Machine-learning estimates, not calculations

At the ML-estimated r2SCAN+rVV10 level, rhombohedral Zr3O(0001) on a tetragonal MnGa(001) substrate shows an ideal work of separation of 3.82 J/m^2.
At the ML-estimated r2SCAN+rVV10 level, fcc Cu(111) on a cubic NaF(100) substrate (remark: this method failed a lab check: work of separation) shows an ideal work of separation of 0.38 J/m^2.